ZrNbCoNiBe2 [Pmn21] was studied in ML-DFT-r2SCAN, where its modulus of rigidity (G) equals 77 GPa.
Substitutional barium on the aluminum site (Ba_Al) in Sr3Al2P4 [C2/c] (in the growth that favours it most) was studied in ML-r2SCAN with HSE06 band edges (remark: further charges may be stable), where its formation energy with the Fermi level at midgap equals 2.27 eV.
Within ML-DFT-r2SCAN, the (11-20) surface of Hf2GaC [R3m] is found to have an electron work function of 3.35 eV.
a cubic HfW2(111)/tetragonal SrHBr(001) stack was studied in ML-r2SCAN+rVV10 (remark: this method failed a lab check), where its ideal work of separation (W_sep) equals 0.68 J m⁻².
Within ML-DFT-r2SCAN, Gd2NbReSi2 [P-4m2] is found to have a predicted bandgap of 0.00 eV.
Within ML-r2SCAN+rVV10 with HSE06 band edges, Rh(111) on AlPO4(10−12) (berlinite structure) is found to have a Schottky barrier Φ_n of 3.16 eV.
Within ML-HSE06, on the structure from r2SCAN+rVV10, C9H14Br4 [P-1] is found to have an electronic contribution to the relative permittivity at the HSE06 level of 2.90.
Within an ML model of a calculation of effective masses (r2SCAN on HSE06's structure, without spin-orbit coupling), Ga5B15P8N12 [R32] is found to have a direction-averaged hole mass of 0.60 m₀.
Within ML-r2SCAN with hybrid band edges, a film of Zr0.8Si0.2O1.2 on GaN (remark: a learned potential made the glass; this method failed a lab check) is found to have a conduction band discontinuity (Zr0.8Si0.2O1.2 minus GaN) of 1.41 eV.
LiLa6ZrSc4Cu3S19 [P21] was studied in ML-DFT-HSE06, where its high-frequency dielectric constant equals 6.91.
Nd2CdSi2 [P4/mbm] was studied in ML-DFT-r2SCAN, where its incompressibility equals 76 GPa.
Within ML-DFT-r2SCAN, Er5Ga3 on top of SiGe(001) is found to have an interfacial energy of -0.65 J m⁻².
Within ML-DFT-r2SCAN, cobalt-gallium-germanium-antimony glass (26 at.% Co, 23 at.% Ga, 48 at.% Ge and 3 at.% Sb) (remark: a learned potential made the glass) is found to have a static relative permittivity ε_r of 21.0.
Mg3Fe2Co6TcC3 [P21/m] was studied in ML-DFT-r2SCAN, where its plasma energy ħω_p equals 1.91 eV.
A vacant tin site (Va_Sn) in Sn7SiO16 [Immm] was studied in ML-DFT-HSE06 (remark: further charges may be stable), where its trap level E_t − E_v (0/-1) equals 1.88 eV.
Within ML-DFT-r2SCAN, the Pd–V antisite pair in V6Pd5 [Ibam] (charge: 0) is found to have an E_f (close antisite pair) of 0.31 eV.